Surrogate-model predictions

Task: estimate the ML-r2SCAN+rVV10 result for a CuGaSe2 (110) (I-42d)/GaN (110) (F-43m) junction.
Answer: ideal work of separation 0.89 J/m^2

Task: estimate the ML-r2SCAN+rVV10 result for a Ti2O (0001) (P-3m1)/Zr (0001) (P6_3/mmc) junction.
Answer: ideal work of separation 4.05 J/m^2

Task: estimate the ML-r2SCAN+rVV10 result for Pm-3m CsHgF3(110) on Fd-3m C(100).
Answer: ideal work of separation 2.13 J/m^2

Q: What does ML-r2SCAN+rVV10 give for P63/mmc Cd(10-11) on Fm-3m Cu(111)?
A: The ideal work of separation is 2.31 J/m^2.

Task: estimate the ML-r2SCAN+rVV10 result for a ZrS2 (0001) (P-3m1)/MgPdF6 (0001) (R-3) junction.
Answer: ideal work of separation 0.28 J/m^2

Task: estimate the ML-r2SCAN+rVV10 result for Pm-3m LaMg(111) on P21 HfZrO4(102) [ferroelectric hafnia (210)] (remark: this method failed a lab check: work of separation).
Answer: ideal work of separation 1.98 J/m^2

Task: estimate the ML-r2SCAN+rVV10 result for Cu3Au(111) on TiSi2(010) (C54 structure) (remark: this method has passed no lab check, and failed one on pairs that react).
Answer: ideal work of separation 3.02 J/m^2

Q: What does ML-r2SCAN+rVV10 give for a NiSi2 (111) (Fm-3m)/K2Te (111) (Fm-3m) junction (remark: this method failed a lab check: work of separation)?
A: The ideal work of separation is 0.38 J/m^2.